Approximate values from a learned model for materials that may not exist.

1. AlPSb (Sb fraction 0.0625)/GaAs heterojunction on AlAs0.375P0.625(001): ML-HSE06 + spin-orbit coupling (remark: this method failed a lab check) valence band offset E_v(AlP0.9375Sb0.0625) − E_v(GaAs) -0.87 eV
2. ZrNi4Zn in F-43m: ML-r2SCAN intrinsic resistivity at 300 K 30.7 μΩ cm
3. c-BN(110) covered by Co: ML-r2SCAN with HSE06 band edges (remark: this method failed a lab check) E_c − E_F at the interface 3.08 eV
4. 1L-ZrNCl supported on Ti(10-11): ML-r2SCAN+rVV10 with HSE06 band edges (remark: this method failed a lab check) E_c − E_F at the interface -0.27 eV
5. amorphous Si0.56Ta0.27Al0.17O1.134N0.611: ML-r2SCAN (remark: a learned potential made the glass) estimated band gap (tail states included) 2.53 eV
6. Ba2GaO3 in P2_1/c, F at the O position: ML-r2SCAN with HSE06 band edges (remark: further charges may be stable) (0/1+) donor level above the valence band 2.27 eV
7. AcMo2C in R-3m, (10-14) surface: ML-r2SCAN vacuum work function 2.93 eV
8. bilayer of RhNiTe4: ML-r2SCAN+rVV10 (remark: this method failed a lab check) work of separation 0.743 J/m2
9. ZnSc6S4 in Cmcm, (010) face: ML-RPBE RPBE ΔE_ads(*H) -0.82 eV
10. KSrMo2O6 in P4/mmm, (103) surface: ML-r2SCAN+rVV10 specific surface energy 1.57 J/m2
11. In0.625Al0.375As0.9375Sb0.0625/Al0.875Ga0.125P0.5625Sb0.4375 on InP(001): ML-HSE06 + spin-orbit coupling (remark: this method failed a lab check) valence band offset E_v(In0.625Al0.375As0.9375Sb0.0625) − E_v(Al0.875Ga0.125P0.5625Sb0.4375) 0.01 eV
12. InP/a-Al2Ca2O5 interface: ML-r2SCAN with hybrid band edges (remark: a learned potential made the glass; this method failed a lab check) conduction band offset (Al2Ca2O5 relative to InP) 2.66 eV
13. NbPtIn in F-43m: ML-r2SCAN hole effective mass m_h* 0.72 mₑ
14. Na2Cu3Au5O10 in Pnma, (001) surface: ML-RPBE RPBE ΔE_ads(*O) 3.12 eV
15. V4Mo2O13 in P1, (01-2) face, from the bulk band edges: ML-HSE06 ionization potential 6.87 eV
16. Ca2YAlTe5 in Cmc2_1: ML-r2SCAN+rVV10 electron effective mass m* 0.44 mₑ